Predictions of a model fitted to DFT (not simulated directly).

[ML-DFT (r2SCAN)] Cs₃RbGa₃Ge₃IO₁₂ (space group P4̄3n, no. 218) (remark: without LO-TO splitting): highest zone-center phonon frequency = 905 cm-1
[ML-DFT (PBEsol)] LiSi4Ni6Pd8Au14 (space group I4/m), (001) surface: work function = 5.0 eV
[ML-DFT (r2SCAN)] CaPtSb₂ (space group I4/mmm, no. 139): phonon-limited resistivity at 300 K = 46 μΩ cm
[ML-r2SCAN+U] TlNiF₆ (space group P1̄, no. 2), 300 K: isotopically pure lattice thermal conductivity = 3.2 W/(m K)
[ML-r2SCAN with HSE06 band edges] YScO₃ (space group P6₃cm, no. 185), Co(Sc) center (remark: further charges may be stable): transition level above valence band (0/-1) = 2.3 eV
[ML-DFT (r2SCAN)] Sc₃CoC₄/GaN(0001) stack: interface energy = 0.0 J/m²
[ML-r2SCAN+rVV10] (Se₆)(Te₃Se₃) (space group R3, no. 146), (31̄2̄1)-oriented surface: surface energy = 0.2 J/m2
[ML-DFT (r2SCAN)] AuPt on amorphous SiO2 (remark: a learned potential made the glass; this method failed a lab check): effective work function = 5.0 eV
[ML-r2SCAN+rVV10] C₃₀H₄₀CoN₆ (space group Cm, no. 8): mean electron effective mass = 20 m_e
[ML-DFT (r2SCAN)] Li8TlPb2BiO12 (space group C2): bulk modulus = 83 GPa
[ML-DFT (r2SCAN)] Y5Sn3 (space group P63/mcm): mean linear thermal expansion at 300 K = 10 ppm/K
[ML-DFT (r2SCAN)] Sc4Ge3O12 (space group I-43d): mean linear thermal expansion at 300 K = 6 ppm/K
[ML-DFT (r2SCAN)] NiZr₂S₄ (space group Fd3̄m, no. 227), nickel–zirconium anti-site defect pair, charge: 0: energy to exchange two nearby atoms = 2.1 eV
[ML-r2SCAN+rVV10] (1 0 1̄)-oriented TaGe₃ surface (space group P2₁/m, no. 11): work function = 4.6 eV
[ML-DFT (r2SCAN)] LaAuOS (space group Cmcm, no. 63): mean electron effective mass = 0.7 m_e
[ML-DFT (r2SCAN)] Se6FeTe2 (space group P-62m): formation energy = 0.0 eV/atom